Surrogate-model predictions

Crystal & Theory & Remark & Result \\
\hline
W(100) (Im-3m) on MoB(001) (I41/amd) & ML-predicted r2SCAN+rVV10 & - & work of interfacial separation 6.31 J/m2 \\
Zn(0001) (P63/mmc) on Ni2Ge(100) (Pnma) & ML-predicted r2SCAN+rVV10 & - & work of interfacial separation 2.29 J/m2 \\
Ni(111) on HfN(001) & ML-predicted r2SCAN+rVV10 & this method has passed no lab check, and failed one on pairs that react & work of separation (WoS) 3.67 J/m2 \\
P63mc GaN(0001)A on P63mc ZnO(0001)B & ML-predicted r2SCAN+rVV10 & - & work of interfacial separation 4.18 J/m2 \\
Cmcm ZrSi2(001) on Fd-3m PrPt2(110) & ML-predicted r2SCAN+rVV10 & - & work of interfacial separation 3.34 J/m2 \\
Cu(111) on GaPO4(01−12) (berlinite structure) & ML-predicted r2SCAN+rVV10 & this method failed a lab check: a work of adhesion's change between two substrates & work of separation (WoS) 0.88 J/m2 \\
CuAl(10-1) (C2/m) on ZnGa2O4(111) (Fd-3m) & ML-predicted r2SCAN+rVV10 & this method failed a lab check: work of separation & work of interfacial separation 3.02 J/m2 \\
BiVO4(010) (C2/c) on ZnPdF6(01-12) (R-3) & ML-predicted r2SCAN+rVV10 & - & work of interfacial separation 0.97 J/m2 \\
ScGe(010) (Cmcm) on PbTiO3(210) (P4mm) & ML-predicted r2SCAN+rVV10 & this method failed a lab check: work of separation & work of interfacial separation 2.11 J/m2 \\
P63/mcm Zr5Si3(10-10) on P63/mmc Ru(0001) & ML-predicted r2SCAN+rVV10 & - & work of interfacial separation 4.84 J/m2 \\
Fm-3m Th(100) on P6/mmm LaCu2(0001) & ML-predicted r2SCAN+rVV10 & - & work of interfacial separation 2.87 J/m2 \\
Co2FeAl(111) (Fm-3m) on Mo3Si(100) (Pm-3n) & ML-predicted r2SCAN+rVV10 & - & work of interfacial separation 4.69 J/m2 \\
Mg(0001) on N-ended Ta2N(−12−11) (ε-Fe2N structure) & ML-predicted r2SCAN+rVV10 & this method has passed no lab check, and failed one on pairs that react & work of separation (WoS) 2.45 J/m2 \\
I41/amd ScVO4(100) on P-3m1 La2O3(0001) & ML-predicted r2SCAN+rVV10 & - & work of interfacial separation 0.92 J/m2 \\
Re(0001) (P63/mmc) on ScAlN2(110) (Pmc21) [wurtzite (10-10)] & ML-predicted r2SCAN+rVV10 & this method failed a lab check: work of separation & work of interfacial separation 2.55 J/m2 \\
Pt2Ge3(100) (Pnma) on LaBi(100) (Fm-3m) & ML-predicted r2SCAN+rVV10 & - & work of interfacial separation 1.6 J/m2 \\